Surrogate-model predictions for possibly hypothetical materials

Crystal & Method & Remark & Energy of formation per atom [eV atom⁻¹] \\
\hline
Si18.5Sc17.8O63.7 glass & ML-r²SCAN & a learned potential made the glass & -3.26 \\
amorphous Si55Y30Mg15 oxynitride with 12% N & ML-r²SCAN & a learned potential made the glass & -2.96 \\
Si–Y–O–N glass (32.3 at.% Si, 2.4 at.% Y, 59.4 at.% O and 5.9 at.% N) & ML-r²SCAN & a learned potential made the glass & -2.75 \\
Si15.6Ti11.7Ta5.2O67.5 glass & ML-r²SCAN & a learned potential made the glass & -2.93 \\
amorphous Y48Si39Sc13 oxynitride with 29% N & ML-r²SCAN & a learned potential made the glass & -2.87 \\
Al–Si–Ti–O–N glass (20.6 at.% Al, 16.6 at.% Si, 2.4 at.% Ti, 43.5 at.% O and 16.9 at.% N) & ML-r²SCAN & a learned potential made the glass & -2.45 \\
amorphous Mg69Si27Ta4 oxide & ML-r²SCAN & a learned potential made the glass & -2.91 \\
GaSiTeSe glass (atomic ratio Ga:Si:Te:Se = 10:8:17:65) & ML-r²SCAN+D3 & a learned potential made the glass & -0.19 \\
BeGaSbTe glass (atomic ratio Be:Ga:Sb:Te = 12:3:5:80) & ML-r²SCAN+D3 & a learned potential made the glass & -0.04 \\
Sr20.2Te16Mg5.9O58 glass & ML-r²SCAN & a learned potential made the glass & -2.35 \\
SbSe glass (atomic ratio Sb:Se = 42:58) & ML-r²SCAN+D3 & a learned potential made the glass & -0.18 \\
GeSbSeS glass (atomic ratio Ge:Sb:Se:S = 18:22:52:8) & ML-r²SCAN+D3 & a learned potential made the glass & -0.17 \\
Mg–Si–O–N glass (39.5 at.% Mg, 8.1 at.% Si, 46.2 at.% O and 6.3 at.% N) & ML-r²SCAN & a learned potential made the glass & -2.58 \\
SbTe glass (atomic ratio Sb:Te = 37:63) & ML-r²SCAN+D3 & a learned potential made the glass & 0.00 \\
amorphous Se84Sc16 oxide & ML-r²SCAN & a learned potential made the glass & -1.74 \\
La26Si8.2Ta3O62.8 glass & ML-r²SCAN & a learned potential made the glass & -3.47 \\
Si25.6Al7.3Ti1.7O65.5 glass & ML-r²SCAN & a learned potential made the glass & -2.95 \\
amorphous Si57Al33Sc10 oxide & ML-r²SCAN & a learned potential made the glass & -3.04 \\
La–Si–Ta–O–N glass (17.7 at.% La, 12.7 at.% Si, 8.1 at.% Ta, 40.6 at.% O and 20.9 at.% N) & ML-r²SCAN & a learned potential made the glass & -2.64 \\
Si–Y–La–O–N glass (29.5 at.% Si, 6 at.% Y, 1.9 at.% La, 46.4 at.% O and 16.3 at.% N) & ML-r²SCAN & a learned potential made the glass & -2.54 \\
Ta–Mg–O–N glass (24.7 at.% Ta, 12.2 at.% Mg, 41.7 at.% O and 21.5 at.% N) & ML-r²SCAN & a learned potential made the glass & -2.20 \\
Si24.5Mg7.7Al4.4O63.4 glass & ML-r²SCAN & a learned potential made the glass & -2.94 \\
Al–Si–La–O–N glass (24.3 at.% Al, 14.2 at.% Si, 3.3 at.% La, 34.9 at.% O and 23.3 at.% N) & ML-r²SCAN & a learned potential made the glass & -2.32 \\
AsTeSe glass (atomic ratio As:Te:Se = 19:31:50) & ML-r²SCAN+D3 & a learned potential made the glass & 0.05 \\
GaSiSeS glass (atomic ratio Ga:Si:Se:S = 27:12:40:21) & ML-r²SCAN+D3 & a learned potential made the glass & -0.57 \\
GeAsSbS glass (atomic ratio Ge:As:Sb:S = 23:24:14:39) & ML-r²SCAN+D3 & a learned potential made the glass & -0.08 \\
Ge18.2Al9.1Sc9.1O63.6 glass & ML-r²SCAN & a learned potential made the glass & -2.69 \\
Ta22.97La6.74Ge0.92O69.37 glass & ML-r²SCAN & a learned potential made the glass & -3.04 \\
amorphous Se90Ta10 oxide & ML-r²SCAN & a learned potential made the glass & -1.59 \\
GaSiAsS glass (atomic ratio Ga:Si:As:S = 13:15:35:37) & ML-r²SCAN+D3 & a learned potential made the glass & -0.31 \\
SbTeS glass (atomic ratio Sb:Te:S = 28:13:59) & ML-r²SCAN+D3 & a learned potential made the glass & -0.09 \\
amorphous Si66Al28Sc6 oxynitride with 27% N & ML-r²SCAN & a learned potential made the glass & -2.43 \\